Surrogate-model predictions

cubic diamond (carbon), pair made of substitutional O and interstitial C | estimated HSE06 (remark: shallow levels aren't counted) | (0/1+) charge transition level above the VBM: 1.33 eV
ceria (CeO2) [Fm-3m], C on O's site next to Lu on Ce's site | ML-predicted HSE06 | binding energy of the complex (neutral defects, positive if bound): 2.4 eV
4H-carborundum, pair made of a F-on-Si substitution and a vanadium-on-Si substitution | ML-HSE06 (remark: shallow levels aren't counted) | (2-/1-) charge transition level above the VBM: 2.52 eV
α-aluminium oxide [R-3c], pair made of an Y-on-Al substitution and Mn in an interstitial position | ML-HSE06 | binding energy of the complex (Fermi level at the valence band maximum, positive if bound): -0.19 eV
cubic Y2O3 [Ia-3], Ca on Y's site next to Ni on Y's site | surrogate HSE06 | binding energy of the complex (neutral defects, positive if bound): 0.85 eV
zinc-blende GaAs [F-43m], Ti on Ga's site next to interstitial H | ML-predicted HSE06 (remark: shallow levels aren't counted) | (0/1+) charge transition level above the VBM: 0.39 eV
wurtzite BeO [P63mc], Hf on Be's site next to a vacancy of O | surrogate HSE06 | binding energy of the complex (Hf$_{Be}^{2+}$ + v$_{O}^{0}$ ⇌ (Hf$_{Be}$-v$_{O}$)$^{2+}$, positive if bound): 1.93 eV
monoclinic hafnium dioxide [P2$_{1}$/c], pair made of a Cu-on-Hf substitution and Li in an interstitial position | surrogate HSE06 | binding energy of the complex (Cu$_{Hf}^{1-}$ + Li$_{i}^{1+}$ ⇌ (Cu$_{Hf}$-Li$_{i}$)$^{0}$, positive if bound): 1.24 eV